According to ML-r2SCAN meta-GGA, CaSn2O2(CrO4)2 (Fddd, orthorhombic) has an elastic constant C11 of 223 GPa. At the ML-DD-RSH-CAM level, indium substituting for sulfur in Cd2ZnTe2S (Cmc21, orthorhombic) (remark: further charges may be stable) shows a (0/-1) thermodynamic transition level below the conduction band edge of 0.68 eV. At the ML-r2SCAN meta-GGA level, TlBaO3 (I4/mcm, tetragonal) shows a mass per unit volume of 8.16 g/cc. At the ML-r2SCAN meta-GGA level, Y2Ir4HfSi3 (P-4m2, tetragonal) shows a Poisson's ratio (μ) of 0.340. At the ML-r²SCAN and HSE06 level, C11H16O5 (P-1) shows a frequency of the strongest IR mode of 2006 1/cm. According to ML-r2SCAN meta-GGA, ordered Ba1.5Sr1.5SO6 (Cmc21, orthorhombic) has an average phonon wavenumber of 362 1/cm. At the ML-r2SCAN meta-GGA level, La2Al3Cu2 (C2/m, monoclinic) shows an absorption cross section per unit volume of a small sphere in water from 700 to 1350 nm of 4.60 μm²/μm³. At the ML-r2SCAN meta-GGA level, Lu9Zn6Mo6Rh16 (P3m1, trigonal) shows a magnetic moment per atom of 0.001 μB/atom. According to ML-r²SCAN+rVV10 shifted to the HSE06 gap, SrAg2SnSe2S2 (C2, monoclinic) has a nc(589 nm) of 2.83. At the ML-r2SCAN meta-GGA level, Nb4CuC3Bi (P3m1) shows an imaginary part of the interband dielectric function at 1.5 eV of 31.8. According to ML-r2SCAN meta-GGA, Al10Ga3Bi2Au22 (R-3m, rhombohedral) has an imaginary part of the interband dielectric function at 1.25 eV of 44.2. According to ML-r²SCAN with HSE06 band edges, N on O's site in La2SiO5 (P21/c) (in the growth that favours it most) (remark: further charges may be stable) has a formation energy (charge -1, Fermi level at VBM) of 4.23 eV. According to ML-r2SCAN meta-GGA, Zn(ClO3)2 (P21, monoclinic) (T/K = 300) has a heat-capacity-weighted mean anharmonic linewidth relative to frequency (%) of 4.97. At the ML-r2SCAN meta-GGA level, BaTiUO6 (P-3, trigonal) (T/K = 300) shows a κ-weighted median phonon relaxation time of 6.1 ps. According to ML-r²SCAN+rVV10, Sr2TaHfAs4 (P2/m, monoclinic) has a L* value of 65.8. At the ML-r²SCAN+D4 level, a neutral Te vacancy in AlGeTe (R-3m) shows a change in net magnetic moment per vacancy of -0.003 μB. According to ML-r2SCAN meta-GGA, TaNbPdRh (P4mm, tetragonal) has a longitudinal elastic wave velocity (vl) of 5.05 km/s. At the ML-r²SCAN + SOC level, Pa5In3Co2O20 (Cm) shows a conduction-band spin-splitting coefficient α of 0.0783 eV Å. At the ML-HSE06 hybrid DFT level, RaSr5O6 (C2/m) shows an average volume per atom of 18.1 A^3/atom. According to ML-r2SCAN meta-GGA, SnSrF2 (R-3m) has a F_vib including zero-point energy at 600 K of -170 meV atom⁻¹. According to ML-r2SCAN meta-GGA, ordered Mg0.5Zn0.5CrO4 (R-3, rhombohedral) has a F_vib including zero-point energy at 100 K of 75.7 meV atom⁻¹. At the ML-r²SCAN shifted to the HSE06 gap level, MgZr6Ag8RhF37 (P-31c, trigonal) shows an ideal PCE at 0.5 μm absorber thickness (direct transitions only) of 0.0 %. At the ML-r2SCAN meta-GGA level, PrFe2In20 (Fd-3m, cubic) shows an elastic constant C44 of 21.6 GPa. According to ML-r2SCAN meta-GGA, Hf3Cu (P4/mmm) has a universal elastic anisotropy (AU) of 0.48.